These calculated values have been blurred a little, so none is exact

A nearest-neighbor Mg_Si–V_O pair in alpha-quartz SiO2 (P3221) was studied in approximate HSE06 (remark: the host may rearrange around Mg_Si–v_O(+2); a lower state of Mg_Si–v_O(+2) may be missing; Mg_Si–v_O(+2) may not be converged; the host may rearrange around Mg_Si(+1); a lower state of Mg_Si(+1) may be missing), where its association energy (Fermi energy at the valence band edge, positive means attraction) equals 1.62 eV.
La on Al's site next to interstitial O in α-Al2O3 (R-3c) was studied in approximate HSE06, where its association energy ((La_Al–O_i)²⁺ formed from La_Al¹⁺ + O_i¹⁺, positive means attraction) equals 0.26 eV.
Within approximate HSE06, a nearest-neighbor Si_Hf–Y_Hf pair in ferroelectric orthorhombic HfO2 is found to have an association energy (Fermi energy at the conduction band edge, positive means attraction) of -0.03 eV.
A nearest-neighbor Bi_Ge–C_Ge pair in Ge was studied in approximate HSE06, where its association energy ((Bi_Ge–C_Ge)⁰ formed from Bi_Ge¹⁺ + C_Ge⁰ + e⁻, positive means attraction) equals 0.35 eV.
Within approximate HSE06, a nearest-neighbor F_O–N_O pair in c-In2O3 is found to have an association energy ((F_O–N_O)⁴⁺ formed from F_O¹⁺ + N_O³⁺, positive means attraction) of -1.14 eV.
A nearest-neighbor V_S–H_i pair in molybdenite (MoS2) (P63/mmc) was studied in approximate HSE06, where its association energy (Fermi energy at the valence band edge, positive means attraction) equals 1.03 eV.
A vacancy of Ga next to a vacancy of P in zinc-blende GaP (F-43m) was studied in approximate HSE06 (remark: v_Ga can rearrange into a lower defect; v_P can rearrange into a lower defect), where its association energy ((V_Ga–V_P)⁰ formed from V_Ga¹⁻ + V_P¹⁺, positive means attraction) equals 2.59 eV.
Within approximate HSE06, a nearest-neighbor Sn_Ga–Sn_Ga pair in GaN is found to have an association energy ((Sn_Ga–Sn_Ga)²⁺ formed from Sn_Ga¹⁺ + Sn_Ga¹⁺, positive means attraction) of -0.84 eV.
A nearest-neighbor F_O–Ga_Zr pair in monoclinic ZrO2 was studied in approximate HSE06, where its association energy ((F_O–Ga_Zr)⁰ formed from F_O¹⁺ + Ga_Zr¹⁻, positive means attraction) equals 0.55 eV.
Within approximate HSE06, Ag on Zn's site next to N on O's site in wurtzite ZnO (P63mc) is found to have an association energy ((Ag_Zn–N_O)²⁺ formed from Ag_Zn⁰ + N_O²⁺, positive means attraction) of 2.05 eV.
C on Si's site next to a vacancy of Si in 3C-SiC (F-43m) was studied in approximate HSE06 (remark: C_Si–v_Si can rearrange into a lower defect; v_Si can rearrange into a lower defect), where its association energy (Fermi energy at the conduction band edge, positive means attraction) equals 0.22 eV.
A nearest-neighbor F_O–Sr_Hf pair in ordered Hf0.5Zr0.5O2 (Pc) (modeled as an ordered alloy) was studied in approximate HSE06 (remark: the host may rearrange around F_O–Sr_Hf(+2); the host may rearrange around Sr_Hf(+1)), where its association energy ((F_O–Sr_Hf)²⁺ formed from F_O¹⁺ + Sr_Hf¹⁺, positive means attraction) equals 0.47 eV.
Within approximate HSE06, N on As's site next to Sn on Ga's site in zinc-blende GaAs (F-43m) is found to have an association energy ((N_As–Sn_Ga)¹⁻ formed from N_As⁰ + Sn_Ga¹⁺ + 2 e⁻, positive means attraction) of 0.21 eV.
F on O's site next to F on O's site in beta-Ga2O3 (C2/m) was studied in approximate HSE06, where its association energy ((F_O–F_O)²⁺ formed from F_O¹⁺ + F_O¹⁺, positive means attraction) equals -0.05 eV.
A nearest-neighbor F_O–F_O pair in sinoite (Si2N2O) was studied in approximate HSE06, where its association energy ((F_O–F_O)²⁻ formed from F_O¹⁻ + F_O¹⁻, positive means attraction) equals -0.57 eV.
Within approximate HSE06, a nearest-neighbor F_O–V_O pair in rutile (TiO2) (remark: sensitive to the host's soft mode) is found to have an association energy ((F_O–V_O)⁰ formed from F_O⁰ + V_O⁰, positive means attraction) of -0.05 eV.